Approximate values: calculated results with some random noise added.

Note that the approximate PBE0 E$_b$ ((La$_{\mathrm{Zr}}$-Vac$_{\mathrm{O}}$)$^{2-}$ from La$_{\mathrm{Zr}}^{-}$ + Vac$_{\mathrm{O}}^{-}$, isolated defects minus complex) for the Vac$_{\mathrm{O}}$–La$_{\mathrm{Zr}}$ pair in zircon (ZrSiO$_4$) is about 0.2 eV.
When N on O's site next to Sr on Hf's site in HfZrO4 (Pc, an ordered alloy) (remark: the host may rearrange around N_O–Sr_Hf(+3)) is treated with approximate DFT-HSE06, the E$_b$ ((N$_{\mathrm{O}}$-Sr$_{\mathrm{Hf}}$)$^{3+}$ from N$_{\mathrm{O}}^{3+}$ + Sr$_{\mathrm{Hf}}^{0}$, isolated defects minus complex) is 1.42 eV.
For the Vac$_{\mathrm{Sn}}$–Y$_{\mathrm{Sn}}$ pair in α-SnO (P4/nmm, tetragonal), we find the approximate DFT-HSE06 E$_b$ (Fermi level at the conduction band minimum, isolated defects minus complex) to be about 0.68 eV.
What does approximate DFT-HSE06 give for the E$_b$ (Fermi level in the middle of the gap, isolated defects minus complex) of Al on Si's site next to interstitial O in diamond cubic Si (Fd-3m)? about -0.08 eV.
Result for the Na$_{\mathrm{i}}$–C$_{\mathrm{O}}$ pair in α-quartz SiO$_2$ (P3$_2$21, trigonal) (remark: C_O–Na_i(+2) may not be converged), approximate PBE0 level, E$_b$ ((C$_{\mathrm{O}}$-Na$_{\mathrm{i}}$)$^{2+}$ from C$_{\mathrm{O}}^{+}$ + Na$_{\mathrm{i}}^{+}$, isolated defects minus complex): about -0.8 eV.
The entry for the In$_{\mathrm{Hf}}$–In$_{\mathrm{Hf}}$ pair in monoclinic HfO$_2$ (P2$_1$/c, monoclinic) records the approximate DFT-HSE06 E$_b$ (Fermi level at the conduction band minimum, isolated defects minus complex) as about -0.1 eV.
For a system consisting of the O$_{\mathrm{i}}$–C$_{\mathrm{Si}}$ pair in 4H-SiC (remark: C_Si–O_i can rearrange into a lower defect), the approximate DFT-HSE06 E$_b$ ((C$_{\mathrm{Si}}$-O$_{\mathrm{i}}$)$^{0}$ from C$_{\mathrm{Si}}^{0}$ + O$_{\mathrm{i}}^{0}$, isolated defects minus complex) is 1.38 eV.
When the Vac$_{\mathrm{Si}}$–C$_{\mathrm{Si}}$ pair in α-quartz SiO$_2$ (remark: C_Si–v_Si(0) may not be converged; C_Si–v_Si can rearrange into a lower defect) is treated with approximate DFT-HSE06, the E$_b$ ((C$_{\mathrm{Si}}$-Vac$_{\mathrm{Si}}$)$^{0}$ from C$_{\mathrm{Si}}^{0}$ + Vac$_{\mathrm{Si}}^{0}$, isolated defects minus complex) is 0.5 eV.
The approximate DFT-HSE06 prediction for the E$_b$ (Fermi level in the middle of the gap, isolated defects minus complex) of the Si$_{\mathrm{Ga}}$–N$_{\mathrm{P}}$ pair in zinc blende GaP (F-43m, cubic) is about 0.24 eV.
For a system consisting of the Li$_{\mathrm{Al}}$–C$_{\mathrm{N}}$ pair in w-AlN (remark: C_N–Li_Al(+5) can rearrange into a lower defect; C_N–Li_Al(+5) may not be converged; C_N–Li_Al can rearrange into a lower defect; C_N(+4) may not be converged), the approximate PBE0 E$_b$ ((C$_{\mathrm{N}}$-Li$_{\mathrm{Al}}$)$^{5+}$ from C$_{\mathrm{N}}^{4+}$ + Li$_{\mathrm{Al}}^{+}$, isolated defects minus complex) is 5.88 eV.
Q: What is the approximate DFT-HSE06 E$_b$ ((Ga$_{\mathrm{Mg}}$-Ti$_{\mathrm{Mg}}$)$^{2+}$ from Ga$_{\mathrm{Mg}}^{+}$ + Ti$_{\mathrm{Mg}}^{+}$, isolated defects minus complex) for Ga on Mg's site next to Ti on Mg's site in MgO (Fm-3m)? A: about -0.9 eV.
The approximate DFT-r2SCAN result for the E$_b$ ((F$_{\mathrm{O}}$-N$_{\mathrm{O}}$)$^{0}$ from F$_{\mathrm{O}}^{+}$ + N$_{\mathrm{O}}^{-}$, isolated defects minus complex) of the N$_{\mathrm{O}}$–F$_{\mathrm{O}}$ pair in B4 ZnO is about 0.4 eV.
For reference, the approximate DFT-HSE06 E$_b$ (Fermi level at the conduction band minimum, isolated defects minus complex) for the Vac$_{\mathrm{Si}}$–In$_{\mathrm{Si}}$ pair in diamond cubic Si (Fd-3m, cubic) (remark: the host may rearrange around v_Si(-2)) is about 1.40 eV.
Within approximate DFT-HSE06, the E$_b$ ((F$_{\mathrm{O}}$-Sc$_{\mathrm{Hf}}$)$^{2-}$ from F$_{\mathrm{O}}^{-}$ + Sc$_{\mathrm{Hf}}^{-}$, isolated defects minus complex) for the Sc$_{\mathrm{Hf}}$–F$_{\mathrm{O}}$ pair in ferroelectric orthorhombic HfO$_2$ comes to 0.32 eV.
The value we adopt for the approximate DFT-HSE06 E$_b$ ((Mg$_{\mathrm{Si}}$-P$_{\mathrm{C}}$)$^{-}$ from Mg$_{\mathrm{Si}}^{2-}$ + P$_{\mathrm{C}}^{+}$, isolated defects minus complex) of the P$_{\mathrm{C}}$–Mg$_{\mathrm{Si}}$ pair in 4H-SiC (P6$_3$mc, hexagonal) is about 0.8 eV.
The E$_b$ ((Si$_{\mathrm{La}}$-Vac$_{\mathrm{La}}$)$^{4-}$ from Si$_{\mathrm{La}}^{-}$ + Vac$_{\mathrm{La}}^{3-}$, isolated defects minus complex) obtained with approximate DFT-HSE06 for the Vac$_{\mathrm{La}}$–Si$_{\mathrm{La}}$ pair in hexagonal La$_2$O$_3$ (remark: the host may rearrange around Si_La–v_La(-4); Si_La–v_La(-4) may not be converged; Si_La–v_La can rearrange into a lower defect) is about 0.20 eV.
We report the approximate DFT-HSE06 E$_b$ (Fermi level in the middle of the gap, isolated defects minus complex) for the Si$_{\mathrm{As}}$–Cu$_{\mathrm{Ga}}$ pair in cubic GaAs (remark: Cu_Ga–Si_As can rearrange into a lower defect) as about 0.0 eV.
